Ni9La2Ca (R-3m, no. 166) by ML-r²SCAN => E_coh with spin-orbit coupling 4.4 eV atom⁻¹
PtAl4Mg2Hf2 (I4/mmm, no. 139) by ML-r²SCAN => E_coh with spin-orbit coupling 4.3 eV atom⁻¹